PtTa4Sb in P4/mcc, No. 124 was studied in ML-r²SCAN, where its resistivity times mean free path along worst axis equals 28.1 ×10⁻¹⁶ Ω m².

Pb3La5As in P6_3/mcm, No. 193 was studied in ML-r²SCAN, where its resistivity times mean free path along worst axis equals 397 ×10⁻¹⁶ Ω m².

Within ML-r²SCAN, InZnGa in P-62m, No. 189 is found to have a resistivity times mean free path along worst axis of 10.4 ×10⁻¹⁶ Ω m².

Within ML-r²SCAN, Mo4B in P4/mbm, No. 127 is found to have a resistivity times mean free path along worst axis of 12.9 ×10⁻¹⁶ Ω m².